NbAs2(20-1)/rhombohedral Al2O3(0001) interface / ML-r2SCAN+rVV10 with HSE06 band edges (remark: this method failed a lab check) / barrier height Φ_Bn: 5.33 eV
SrHg(110)/LaLuO3(100) interface / ML-r2SCAN+rVV10 with HSE06 band edges (remark: this method failed a lab check) / barrier height Φ_Bn: 2.45 eV
Fm-3m TaN(100) on Pbcn CaB2O4(101) / ML-r2SCAN+rVV10 with HSE06 band edges (remark: this method failed a lab check) / barrier height Φ_Bn: 1.85 eV
Ni3Se2(10-11)/cubic LaAlO3(110) interface / ML-r2SCAN+rVV10 with HSE06 band edges (remark: this method failed a lab check) / barrier height Φ_Bn: 1.44 eV
LaRh(010)/rhombohedral Al2O3(0001) interface / ML-r2SCAN+rVV10 with HSE06 band edges (remark: this method failed a lab check) / barrier height Φ_Bn: 3.42 eV
P4/mmm MnPt(110) on P-43m Cu3TaS4(100) / ML-r2SCAN+rVV10 with HSE06 band edges (remark: this method failed a lab check) / barrier height Φ_Bn: 1.14 eV
IrSi(011)/InP(110) interface, coincidence cell 2 / ML-r2SCAN+rVV10 with HSE06 band edges (remark: this method failed a lab check) / barrier height Φ_Bn: 0.44 eV
P6/mmm LaCu2(0001) on P-3m1 PtS2(0001) / ML-r2SCAN+rVV10 with HSE06 band edges (remark: this method failed a lab check) / barrier height Φ_Bn: 0.63 eV
TaB2(0001)/AlP(110) interface / ML-r2SCAN+rVV10 with HSE06 band edges (remark: this method failed a lab check) / barrier height Φ_Bn: 0.46 eV
Nb(110)/InGaN2(100) [wurtzite (11-20)] interface / ML-r2SCAN+rVV10 with HSE06 band edges (remark: this method failed a lab check) / barrier height Φ_Bn: -0.25 eV
P4132 Ta3Al2C(100) on P-3m1 CaMg2As2(0001) / ML-r2SCAN+rVV10 with HSE06 band edges (remark: this method failed a lab check) / barrier height Φ_Bn: 0.67 eV
I4/mcm Ta5Ge3(110) on Pn-3m Cu2O(111) / ML-r2SCAN+rVV10 with HSE06 band edges (remark: this method failed a lab check) / barrier height Φ_Bn: 0.76 eV
Cu(100)/Rb2Te(111) interface / ML-r2SCAN+rVV10 with HSE06 band edges (remark: this method failed a lab check) / barrier height Φ_Bn: 0.28 eV
I41/amd Mo2N(001) on Pnma CaSnO3(100) / ML-r2SCAN+rVV10 with HSE06 band edges (remark: this method failed a lab check) / barrier height Φ_Bn: 0.24 eV
Ni3N(0001)/MgO(100) interface / ML-r2SCAN+rVV10 with HSE06 band edges (remark: this method failed a lab check) / barrier height Φ_Bn: 3.31 eV
Y4C5(110)/CaWO4(001) interface / ML-r2SCAN+rVV10 with HSE06 band edges (remark: this method failed a lab check) / barrier height Φ_Bn: 0.65 eV
Ag(110)/CsH(110) interface / ML-r2SCAN+rVV10 with HSE06 band edges (remark: this method failed a lab check) / barrier height Φ_Bn: 0.62 eV
NbSe3(001)/Lu2O3(110) interface / ML-r2SCAN+rVV10 with HSE06 band edges (remark: this method failed a lab check) / barrier height Φ_Bn: 3.42 eV
TiB(001)/SnSe(111) [Cmcm] interface / ML-r2SCAN+rVV10 with HSE06 band edges (remark: this method failed a lab check) / barrier height Φ_Bn: 0.01 eV
Al(111)/TlInTe2(110) interface / ML-r2SCAN+rVV10 with HSE06 band edges (remark: this method failed a lab check) / barrier height Φ_Bn: 0.25 eV
Fd-3m LaRh2(111) on Pnnm RuSb2(010), fit 3 / ML-r2SCAN+rVV10 with HSE06 band edges (remark: this method failed a lab check) / barrier height Φ_Bn: 0.01 eV
ThN(111)/rhombohedral LaAlO3(0001) interface / ML-r2SCAN+rVV10 with HSE06 band edges (remark: this method failed a lab check) / barrier height Φ_Bn: 0.91 eV
Fm-3m Pb(110) on Pnma YAlO3(001) / ML-r2SCAN+rVV10 with HSE06 band edges (remark: this method failed a lab check) / barrier height Φ_Bn: 3.52 eV
Pm-3m TmIn3(110) on F-43m AlSb(100), fit 2 / ML-r2SCAN+rVV10 with HSE06 band edges (remark: this method failed a lab check; 4f levels left out) / barrier height Φ_Bn: 0.93 eV
NdTe(100)/LiF(100) interface / ML-r2SCAN+rVV10 with HSE06 band edges (remark: this method failed a lab check; 4f levels left out) / barrier height Φ_Bn: 4.95 eV
WSi2(001)/ScF3(100) interface / ML-r2SCAN+rVV10 with HSE06 band edges (remark: this method failed a lab check) / barrier height Φ_Bn: 1.93 eV
Pt(100)/InF3(10-14) interface / ML-r2SCAN+rVV10 with HSE06 band edges (remark: this method failed a lab check) / barrier height Φ_Bn: 2.06 eV
TiO(20-1)/monoclinic Al2O3(100) interface / ML-r2SCAN+rVV10 with HSE06 band edges (remark: this method failed a lab check) / barrier height Φ_Bn: 1.33 eV
NdHg(100)/tetragonal GeO2(100) interface, coincidence cell 2 / ML-r2SCAN+rVV10 with HSE06 band edges (remark: this method failed a lab check; 4f levels left out) / barrier height Φ_Bn: -0.27 eV
I4/mmm Y2BiO2(001) on Fm-3m CaS(100), fit 2 / ML-r2SCAN+rVV10 with HSE06 band edges (remark: this method failed a lab check) / barrier height Φ_Bn: 0.32 eV
BaMoO3(100)/BP(110) interface / ML-r2SCAN+rVV10 with HSE06 band edges (remark: this method failed a lab check) / barrier height Φ_Bn: 1.16 eV
PtIn2(111)/Zn2SnO4(001) [spinel (100)] interface / ML-r2SCAN+rVV10 with HSE06 band edges (remark: this method failed a lab check) / barrier height Φ_Bn: 0.18 eV